# A fitted model's guesses for materials that may not exist

We ran ML-r2SCAN+rVV10 with HSE06 band edges on orthorhombic Ca₃AsN(110) covered by tetragonal ZnF₂(101) and found that its band offset VBM(ZnF₂) − VBM(Ca₃AsN) is -5.24 eV.

When Cs2KHg2Cl7 (space group I4/mmm) is calculated with ML-r2SCAN+rVV10, the electron band mass is 0.38 m0.

We ran ML-DFT-HSE06 on CuPbS₃Th (space group P2₁/m) and found that its predicted electronic band gap is 1.86 eV.

When the (110) surface of Rb2CaMn2V2CO12 (space group I41/acd) is calculated with an ML model of the study of adsorption in HSE06 (starting from r2SCAN's structures), the ΔE_ads(OH) at the HSE06 level is 1.18 eV.

When Br₄K₂MoO₁₄ (space group C2/c) is calculated with ML-DFT-r2SCAN, the electron band mass is 8.7 m0.

When the PdCoO₂–H-terminated diamond(111) interface is calculated with ML-r2SCAN with HSE06 band edges (remark: this method failed a lab check), the Schottky barrier to the conduction band is 4.73 eV.

We ran ML-r2SCANh on Al₂F₃₂O₈SrTa₈ (space group P2) and found that its predicted electronic band gap is 6.13 eV.

When a FeW(321) slab (space group Pm3̄m) is calculated with ML-DFT-r2SCAN, the vacuum work function is 4.23 eV.

We ran ML-r2SCANh on Bi₈LaNb₃O₂₅Sr₃ (space group R3) and found that its electronic dielectric constant is 5.21.

When Al₃Ge₂Mg₃Pt (space group P6̄2m) is calculated with ML-DFT-r2SCAN, the formation energy from the elements is -0.48 eV per atom.

We ran ML-DFT-r2SCAN on A15 CrNb₃ and found that its bulk resistivity at room temperature is 62 μΩ·cm.

We ran an ML model of a learned potential on Se-As-Sb glass (26 at.% As and 26 at.% Sb, balance Se) and found that its dens. is 4.89 g/cm^3.

When Re3Nb on amorphous ZrO2 with 7 O/nm² between them is calculated with ML-DFT-r2SCAN (remark: a learned potential made the glass; this method failed a lab check), the effective work function is 4.47 eV.

We ran an ML model of a learned potential on Te-Si-Se glass (24 at.% Si and 15 at.% Se, balance Te) and found that its dens. is 4.38 g/cm^3.

We ran ML-DFT-HSE06 on F₂HgO₂Te (space group Cmcm) and found that its electronic dielectric constant is 3.46.

We ran ML-G0W0 with spin-orbit coupling on S₂TeY₂ (space group Immm) and found that its predicted electronic band gap is 3.00 eV.